| formula | space group | case | theory | remark | result |
|---|---|---|---|---|---|
| tetragonal Sc3Pd2Au2 | I4/mmm | - | ML-r2SCAN | - | shear modulus 44.5 GPa |
| trigonal Co11SiGe | P-3 | neutral missing Co atom (v_Co), Co-rich conditions | ML-r2SCAN | - | formation energy 0.96 eV |
| orthorhombic Y6Mn3Ga15Ru2(130) surface | Cmcm | - | ML-r2SCAN | - | surface energy 1.40 J/m2 |
| 4H-SiC channel with a Ti0.9Sr0.1Te1.9 dielectric | - | - | ML-r2SCAN with hybrid band edges | a learned potential made the glass; this method failed a lab check | electron barrier 0.32 eV |